Surrogate-model predictions

zinc oxide ZnO, complex formed by a Si atom occupying an O lattice site and an In atom occupying a Zn lattice site (Si_O–In_Zn); estimated HSE06; binding energy (positive if they attract) (In_Zn(+1) + Si_O(+4) → In_Zn–Si_O(+5)): -1.36 eV
cubic Y2O3, complex formed by a Zr atom occupying an Y lattice site and a Sn atom occupying an Y lattice site (Zr_Y–Sn_Y); ML-predicted HSE06; binding energy (positive if they attract) (Sn_Y(+1) + Zr_Y(+1) → Sn_Y–Zr_Y(+2)): -0.05 eV
HfZrO4 [Pc], Al on Zr's site next to Mg on Zr's site, an ordered alloy; surrogate HSE06; binding energy (positive if they attract) (between neutral defects): 1.42 eV
gallium nitride GaN, complex formed by a Co interstitial defect and a P atom occupying a N lattice site (Co_i–P_N); surrogate HSE06; binding energy (positive if they attract) (Fermi level at mid-gap): 0.2 eV
InGaZnO4 [P2/m], As on Zn's site next to B on In's site, an ordered alloy; ML-HSE06; binding energy (positive if they attract) (As_Zn(+2) + B_In(0) → As_Zn–B_In(+2)): 0.46 eV
A-La2O3, complex formed by a Si atom occupying a La lattice site and an In atom occupying a La lattice site (Si_La–In_La); estimated HSE06 (remark: shallow levels aren't counted); transition level above valence band (+2/+1): 0.36 eV
tetragonal tin oxide SnO [P4/nmm, #129], C diffusing interstitially, tetragonal, doubly positive; ML-predicted r²SCAN; migration barrier: 1.06 eV
tetragonal SrTiO3 [I4/mcm], K on Ti's site next to Na on Sr's site; ML-HSE06 (remark: shallow levels aren't counted); transition level above valence band (-2/-4): 1.64 eV
monoclinic HfO2 [P21/c], C on O's site next to Cu on Hf's site; ML-estimated HSE06 (remark: shallow levels aren't counted); transition level above valence band (-2/-3): 4.04 eV
4H-SiC [P6_3mc, #186], complex formed by a Be interstitial defect and a S atom occupying a C lattice site (Be_i–S_C); estimated HSE06 (remark: shallow levels aren't counted); transition level above valence band (+2/+1): 2.31 eV
β-Si3N4 [P6_3/m, #176], complex formed by a Mn interstitial defect and a Mg atom occupying a Si lattice site (Mn_i–Mg_Si); ML-estimated HSE06; binding energy (positive if they attract) (Fermi level at the valence band's top): 2.48 eV
rutile GeO2, complex formed by a Si atom occupying a Ge lattice site and a La atom occupying a Ge lattice site (Si_Ge–La_Ge); estimated HSE06; binding energy (positive if they attract) (La_Ge(-1) + Si_Ge(0) → La_Ge–Si_Ge(-1)): 0.19 eV
cubic C [Fd-3m, #227], Sb diffusing interstitially, diamond-cubic, singly positive; surrogate HSE06; migration barrier: 5.68 eV
alpha-quartz SiO2 [P3_221, #154], complex formed by a Na interstitial defect and a H interstitial defect (Na_i–H_i); ML-predicted HSE06 (remark: shallow levels aren't counted); transition level above valence band (+2/0): 3.68 eV
2H-MoS2 [P63/mmc], Ca on Mo's site next to Ga on Mo's site; ML-predicted HSE06; binding energy (positive if they attract) (Ca_Mo(-2) + Ga_Mo(-1) → Ca_Mo–Ga_Mo(-3)): -0.04 eV
Si, complex formed by a Ni interstitial defect and substitutional Pd (Ni_i–Pd_Si); ML-HSE06 (remark: shallow levels aren't counted); transition level above valence band (+1/0): 0.27 eV
beta-Ga2O3, complex formed by a missing O atom and a Te atom occupying an O lattice site (v_O–Te_O); estimated HSE06 (remark: shallow levels aren't counted); transition level below conduction band (+6/+4): 3.91 eV
cubic scandium oxide Sc2O3 [Ia-3, #206], F diffusing interstitially, bixbyite, singly positive; surrogate HSE06; migration barrier: 2.62 eV
zincblende BN, complex formed by a H interstitial defect and a Cu interstitial defect (H_i–Cu_i); ML-HSE06; binding energy (positive if they attract) (between neutral defects): 3.07 eV
cubic ordered Si0.5Ge0.5 [F-43m, #216], Sn diffusing interstitially, ordered zinc-blende, singly positive; ML-estimated r²SCAN; migration barrier: 1.39 eV
cadmium telluride CdTe, vanadium diffusing interstitially, net charge +4; ML-estimated r²SCAN; migration barrier: 1.31 eV
sinoite (Si2N2O), complex formed by a Sn atom occupying a Si lattice site and a Ga atom occupying a Si lattice site (Sn_Si–Ga_Si); ML-predicted HSE06; binding energy (positive if they attract) (between neutral defects): 0.14 eV
ZrSiO4 [I41/amd], Li on Si's site next to Zr on O's site; ML-HSE06; binding energy (positive if they attract) (Li_Si(-1) + Zr_O(+6) → Li_Si–Zr_O(+5)): 7.54 eV
cuprite (Cu2O), complex formed by a Si atom occupying a Cu lattice site and a Cd atom occupying a Cu lattice site (Si_Cu–Cd_Cu); ML-HSE06; binding energy (positive if they attract) (between neutral defects): 0.75 eV
aluminum arsenide AlAs, complex formed by a Cl atom occupying an As lattice site and a C atom occupying an Al lattice site (Cl_As–C_Al); surrogate HSE06 (remark: shallow levels aren't counted); transition level above valence band (0/-1): 1.84 eV
Ge, complex formed by substitutional Zn and substitutional Te (Zn_Ge–Te_Ge); ML-estimated HSE06; binding energy (positive if they attract) (Fermi level at mid-gap): 1.45 eV
2H-WSe2 [P6_3/mmc, #194], complex formed by a Mg atom occupying a W lattice site and a Hf atom occupying a W lattice site (Mg_W–Hf_W); ML-predicted HSE06; binding energy (positive if they attract) (Hf_W(-1) + Mg_W(-1) → Hf_W–Mg_W(-2)): 0.44 eV
m-ZrO2, complex formed by a Mn atom occupying a Zr lattice site and a Cl atom occupying an O lattice site (Mn_Zr–Cl_O); ML-HSE06; binding energy (positive if they attract) (Cl_O(+1) + Mn_Zr(-1) → Cl_O–Mn_Zr(0)): 1.06 eV
zincblende ZnS, complex formed by a Cl atom occupying a S lattice site and a Be atom occupying a Zn lattice site (Cl_S–Be_Zn); estimated HSE06; binding energy (positive if they attract) (Be_Zn(0) + Cl_S(+1) → Be_Zn–Cl_S(+1)): 0.2 eV
rhombohedral LaAlO3 [R-3c], P on La's site next to interstitial N; surrogate HSE06 (remark: shallow levels aren't counted); transition level above valence band (+3/+1): 1.96 eV
orthorhombic titanium silicide TiSi2 [Fddd, #70], diffusion of the N_Ti-v_Ti complex, C54; ML-predicted r²SCAN; migration barrier: 3.26 eV
rutile SnO2 [P42/mnm], Hf on Sn's site next to Si on O's site; ML-estimated HSE06 (remark: shallow levels aren't counted); transition level above valence band (+1/0): 2.42 eV